Estimated by a model fitted to DFT

* baddeleyite-type HfO2, As on Hf's site next to interstitial Cu: estimated HSE06 binding energy of the -4 complex 0.86 eV
* α-quartz SiO2, single K interstitial and P on the O sublattice on neighbouring sites: ML-estimated HSE06 binding energy (attraction positive) for P_O(-1) + K_i(+1) → P_O–K_i(0) 1.62 eV
* α-Al2O3 (space group R-3c), Sn replacing an Al atom next to a Cu interstitial: ML-predicted HSE06 complex binding energy, Sn_Al(+1) + Cu_i(+3) → Sn_Al–Cu_i(+4) -1.39 eV
* β-Ga2O3, interstitial H next to interstitial Li: ML-predicted HSE06 binding energy (positive if they attract) (H_i(+1) + Li_i(+1) + 2 e⁻ → H_i–Li_i(0)) 0.03 eV
* alpha-GaN, complex of carbon in place of one gallium atom and a zirconium atom occupying a gallium site: ML-estimated HSE06 energy gain upon C_Ga(+1) + Zr_Ga(+1) → C_Ga–Zr_Ga(+2) 0.04 eV
* zinc-blende AlAs, extra Na atom between lattice sites immediately neighbouring one Cl atom in place of a host As atom: ML-HSE06 defect-pair binding energy for Cl_As(0) + Na_i(+1) + 2 e⁻ → Cl_As–Na_i(-1) 0.53 eV
* β-Si3N4, 1NN complex of Ca substituting for Si with Sn on the Si sublattice: ML-HSE06 fixed-charge binding energy (q = -1) 0.14 eV
* InGaZnO4 (space group P2/m), La substituting for Ga paired with Y substituting for Ga, an ordered alloy: ML-predicted HSE06 binding energy of the +1 complex 0.16 eV